Estimates, from a fitted model

Table. ML-estimated band-gap energy [electron volts].
ordered Sn<sub>0.5</sub>Ge<sub>0.5</sub>Se: 0.95
Li<sub>2</sub>Co<sub>3</sub>Se<sub>4</sub>S<sub>12</sub>: 1.48
AuOBi: 1.07
CuAg<sub>6</sub>O<sub>4</sub>: 1.60
Hg<sub>0.75</sub>Zn<sub>2.25</sub>Te<sub>2</sub>IBr: 2.29
AgSrCO₃F: 4.23
HoIn<sub>2</sub>Br<sub>3</sub>I<sub>6</sub>: 2.73
Al0.9In0.1P0.7Sb0.3: 1.77
Cr<sub>2</sub>HfO<sub>8</sub>: 2.20
Zn0.2Mg0.8S [F-43m]: 4.54
In<sub>0.27</sub>Ga<sub>0.73</sub>CuSe<sub>0.1</sub>S<sub>1.9</sub>: 2.03
Cd<sub>1.88</sub>Co<sub>0.12</sub>Os<sub>2</sub>O<sub>7</sub>: 0.20
Cs<sub>3</sub>Sc<sub>4</sub>Ga<sub>2</sub>F<sub>21</sub>: 8.44
Zn<sub>2.97</sub>Ge<sub>0.03</sub>N<sub>2</sub>: 1.36
GdSbO<sub>4</sub>: 4.31
CrSbO3 [C2/c]: 1.94